# A fitted model's guesses

F at the Se position in Cu2CdGeSe2S2 in #5 (at the allowed chemical potentials that minimize its formation energy) was studied in ML-r2SCAN with HSE06 band edges (remark: further charges may be stable), where its formation energy at the VBM for charge state 0 equals 1.72 eV.
Dy at the Cd position in Tl2CdSiSe4 in #31 (at the allowed chemical potentials that minimize its formation energy) was studied in ML-r2SCAN with HSE06 band edges (remark: further charges may be stable), where its formation energy at the VBM for charge state 0 equals 1.65 eV.
A Se antisite on the Te site in Sb2Te2Se in #166 (at the allowed chemical potentials that minimize its formation energy) was studied in ML-r2SCAN+rVV10 with HSE06 band edges (remark: further charges may be stable), where its formation energy at the VBM for charge state 0 equals 0.07 eV.
Within ML-r2SCAN with HSE06 band edges, N at the Si position in L21 Fe2TiSi (at the allowed chemical potentials that minimize its formation energy) (remark: further charges may be stable) is found to have a formation energy at the VBM for charge state 0 of 6.02 eV.
C on P's site in CdGa4P4S in R3m (in the growth that favours it most) was studied in ML-r2SCAN with HSE06 band edges (remark: further charges may be stable), where its formation energy at the VBM for charge state 0 equals 2.25 eV.
Within ML-r2SCAN+rVV10 with HSE06 band edges, Al at the Sc position in LaScSe3 in #12 (at the allowed chemical potentials that minimize its formation energy) (remark: further charges may be stable) is found to have a formation energy at the VBM for charge state 0 of 0.50 eV.
Within ML-r2SCAN+rVV10 with HSE06 band edges, Mg at the Al position in ordered AgIn0.5Al0.5Te2 in #82 (at the allowed chemical potentials that minimize its formation energy) (remark: further charges may be stable) is found to have a formation energy at the VBM for charge state 0 of 0.89 eV.
Within ML-r2SCAN+rVV10 with HSE06 band edges, N at the Se position in As2SeS2 in #14 (at the allowed chemical potentials that minimize its formation energy) (remark: further charges may be stable) is found to have a formation energy at the VBM for charge state 0 of 3.21 eV.